Estimates from a network trained on simulations for materials that may not exist (not calculations)

At the ML-r²SCAN+rVV10 level, Ni(111) on LaInO3(100) (orthorhombic perovskite structure) (remark: this method failed a lab check) shows a work of separation (WoS) of 1.8 J/m^2. At the ML-r²SCAN+rVV10 level, a film of Cu(001) on cubic perovskite-type KTaO3(110) (remark: this method failed a lab check) shows a work of separation (WoS) of 0.9 J/m^2. According to ML-r²SCAN+rVV10, Cd(0001) on CaCO3(10−14) (calcite structure) (remark: this method failed a lab check) has a work of separation (WoS) of 0.4 J/m^2. According to ML-r²SCAN+rVV10, Ir(001) on Ga2O3(100) (β-gallia structure) (remark: this method failed a lab check) has a work of separation (WoS) of 1.1 J/m^2. According to ML-r²SCAN+rVV10, a film of Pb(001) on TaN-ended ε-Fe2N-type Ta2N(10−11) (remark: this method failed a lab check) has a work of separation (WoS) of 1.3 J/m^2. At the ML-r²SCAN+rVV10 level, a film of Ga(010) on HfO2(100) (polar orthorhombic hafnia type) (remark: this method failed a lab check) shows a work of separation (WoS) of 0.9 J/m^2. According to ML-r²SCAN+rVV10, a film of W(110) on C40-type TaSi2(10−11) (remark: this method failed a lab check) has a work of separation (WoS) of 4.5 J/m^2. At the ML-r²SCAN+rVV10 level, a film of CuZn(110) on Al-ended 211 MAX-type Ta2AlC(0001) (remark: this method failed a lab check) shows a work of separation (WoS) of 3.1 J/m^2. According to ML-r²SCAN+rVV10, a film of Ir(111) on rock salt-type TiC(001) (remark: this method failed a lab check) has a work of separation (WoS) of 3.6 J/m^2. At the ML-r²SCAN+rVV10 level, a film of K(110) on B-ended aluminium diboride-type VB2(0001) (remark: this method failed a lab check) shows a work of separation (WoS) of 1.8 J/m^2. According to ML-r²SCAN+rVV10, a film of Os(0001) on fluorite-type ThO2(110) (remark: this method failed a lab check) has a work of separation (WoS) of 1.1 J/m^2. At the ML-r²SCAN+rVV10 level, a film of Mo(110) on Fe2P-type Pd2Si(11−21) (remark: this method failed a lab check) shows a work of separation (WoS) of 4.0 J/m^2. At the ML-r²SCAN+rVV10 level, a film of CuPd(110) on scheelite-type LiYF4(112) (remark: this method failed a lab check) shows a work of separation (WoS) of 0.5 J/m^2. According to ML-r²SCAN+rVV10, a film of Pd(001) on CuAl2-type W2B(101) (remark: this method failed a lab check) has a work of separation (WoS) of 5.0 J/m^2. At the ML-r²SCAN+rVV10 level, a film of Ag(111) on B-ended CuAl2-type Mo2B(001) (remark: this method failed a lab check) shows a work of separation (WoS) of 2.4 J/m^2. According to ML-r²SCAN+rVV10, a film of Ag(111) on scheelite-type BaWO4(101) (remark: this method failed a lab check) has a work of separation (WoS) of 0.4 J/m^2.